All values below are estimates from a machine-learned model of what the named method would give, not calculations or measurements. Some random noise has been added.

For a pair made of an As substitutional on Ti and a Bi substitutional on O (AsTi–BiO) in anatase TiO₂ (I4₁/amd), the E_bind for neutral pair from neutral constituents (positive if bound) expected from estimated HSE06 hybrid DFT is 3.01 eV.
If estimated HSE06 hybrid DFT is used for a single S interstitial added to the vacancy-dopant cluster C4V in diamond-cubic Ge (Fd-3m) (remark: all defects neutral), the resulting interstitial trapping energy is about 2.8 eV.
We consider the (Ta_i + Ta_Ge) complex in zinc blende SiGe (alloy with ordered site occupancy), for which the estimated HSE06 hybrid DFT binding energy for neutral defects (positive = bound) is 1.52 eV.
The estimated HSE06 hybrid DFT binding energy (positive if they attract) (between neutral defects) for Se on Si's site next to interstitial Sc in zinc-blende SiGe (F-43m, an ordered alloy) is 1.3 eV.
Going by estimated HSE06 hybrid DFT, the binding energy (positive if they attract) (between neutral defects) for the manganese-molybdenum pair (Mnᵢ–Moᵢ) in 4H-silicon carbide (P6₃mc) should be about 2.0 eV.
The predicted binding energy (positive if they attract) (between neutral defects) for Ru on Ge's site next to interstitial Ag in rutile GeO2 (P42/mnm), using estimated HSE06 hybrid DFT, is 2.90 eV.
Turning to one Fe atom in an interstitial position sitting between the BeAu film and the Si(001) surface (remark: an idealized interface), the estimated r2SCAN meta-GGA bulk-to-interface transfer energy (dopant energy at the best interface site minus that in the semiconductor) amounts to about -1.53 eV.
System: interstitial H next to interstitial Ti in diamond cubic Si (Fd-3m); functional: estimated HSE06 hybrid DFT; pairing energy for neutral pair from neutral constituents (energy released on pairing): 1.45 eV.
For one Cu atom in an interstitial position placed at the Ag (fcc)-on-Ge(001) interface (remark: an idealized interface), we find the estimated r2SCAN meta-GGA dopant segregation energy (best interface site relative to the semiconductor interior, negative if the interface is preferred) to be -1.1 eV.
